Estimates from a network trained on simulations for known or invented materials (not simulated directly)

We ran an ML model of the study of a defect (r2SCAN, against HSE06's band edges) on the Mo_Sb defect in NaSbO3·H2O (C2/m) (remark: further charges may be stable) and found that its E_form (mid-gap Fermi level, growth conditions favoring the defect) is 0.22 eV.

When interstitial N in MgWN2 (P63/mmc) is calculated with ML-HSE (remark: further charges may be stable), the trap level E_t − E_v (-1/0) is 0.60 eV.

We ran ML-r2SCANh on BiTaS4 (P321) and found that its total (electronic + ionic) dielectric constant is 47.9.

When a (11-20)-oriented Sr4Sc2ZnAgPd12 surface (R3m) is calculated with ML-r²SCAN, the work function φ is 3.49 eV.

When CdS0.0625Se0.625Te0.3125/In0.9375Al0.0625As0.625P0.375 on InP(001) is calculated with ML-HSE06 + SOC (remark: this method failed a lab check), the conduction-band offset (In0.9375Al0.0625As0.625P0.375 minus CdS0.0625Se0.625Te0.3125) is -0.03 eV.

When Co2C (I4/mcm) is calculated with ML-r2SCAN, quasi-harmonic to first order, the average linear CTE at 300 K (r2SCAN) is 9.4 ppm/°C.

We ran ML-HSE06 + SOC on In0.25Ga0.75P/GaAs0.625Sb0.375 on In0.1875Al0.8125P(001) (remark: this method failed a lab check) and found that its conduction-band offset (GaAs0.625Sb0.375 minus In0.25Ga0.75P) is -0.19 eV.

When Ba3As2 (Pnma) is calculated with ML-r2SCAN and r2SCAN+rVV10, the high-frequency dielectric constant is 8.6.

We ran ML-r²SCAN on the (110) surface of Cs2K4Co2O5 (C2/m) and found that its E_surf is 0.31 J/m^2.

We ran ML-r2SCAN with HSE06 band edges on Ti3Pt/β-Ga2O3 (100) (remark: this method failed a lab check) and found that its E_c − E_F at the interface is 0.08 eV.

We ran ML-r²SCAN on SnRu on amorphous HfO2 (remark: a learned potential made the glass) and found that its ideal work of separation with unrelaxed surfaces is 0.33 J/m^2.

When hexagonal GaN (0001)A with a RuO2 (110) overlayer is calculated with ML-r2SCAN+rVV10 (remark: this method failed a lab check), the work of separation per unit area is 2.51 J/m^2.

When C2H6Se2 (P-4m2) is calculated with ML-r2SCAN+rVV10, the compression modulus is 12.8 GPa.

When a-Ge34Te15Se51 is calculated with ML-HSE (remark: a learned potential made the glass), the estimated E_g excluding tail states is 1.81 eV.

We ran ML-r²SCAN on ZrIr2Pt (P4/mmm) and found that its shear modulus G is 164 GPa.

We ran ML-r2SCAN+rVV10 on YNi2 (100) with a Rb2O (100) overlayer (remark: this method failed a lab check) and found that its work of separation per unit area is 0.90 J/m^2.

When a-As19Te11Se70 is calculated with ML-r2SCAN+rVV10 (remark: a learned potential made the glass), the mass density ρ_m is 4.52 g/cm³.

We ran ML-r2SCAN with hybrid band edges on a-LaN/GaN (remark: a learned potential made the glass; this method failed a lab check) and found that its CBO (barrier for electrons) is 0.09 eV.

When amorphous 71.1SnO2·11.1In2O3·12.2SiO2·5.6ZnO is calculated with ML-r²SCAN (remark: a learned potential made the glass), the static dielectric constant ε_0 is 13.8.

When Fe58Hf22Ni12Si8 amorphous alloy is calculated with ML-r²SCAN (remark: a learned potential made the glass; the modulus is about 15% above a fully relaxed glass's), the elastic modulus is 131 GPa.

When TiIr3 on ZnS(110) is calculated with ML-r2SCAN with HSE06 band edges (remark: this method failed a lab check), the E_c − E_F at the interface is 1.35 eV.

When YNi4Sb2 (P42/mnm) is calculated with ML-HSE, the estimated E_gap is 0.00 eV.

When the V_O defect in Ti7Si16TeO48 (P2) (growth conditions most conducive to defect formation) is calculated with ML-r2SCAN with HSE06 band edges (remark: further charges may be stable), the midgap formation energy is 2.29 eV.

When a (0001)-oriented MnGaReO7 surface (P-3) is calculated with ML-r2SCAN+U+rVV10, the ionization energy is 8.66 eV.